- IrO₂(110) covered by Ag(111): ML-r2SCAN+rVV10 (remark: this method failed a lab check) contact angle θ 63 degrees
- Sr3ZnHfWO9 (space group P63mc), at 300 K: ML-r2SCAN meta-GGA 50% thermal conductivity accumulation frequency 57.1 cm^-1